A fitted model's guesses

[ML-r2SCAN+rVV10 on a learned potential's paths] Cu1 Hf1 K1 Se3 (Cmcm, orthorhombic), vacancy-mediated potassium self-diffusion, ion charge: 2, path: the easiest: barrier height for migration = 1.0 eV
[ML-r2SCAN] a-La-Al-Y-O-N (cation ratio La:Al:Y = 46:38:16, N/(N+O) = 0.38) (remark: a learned potential made the glass): zero-frequency dielectric constant = 21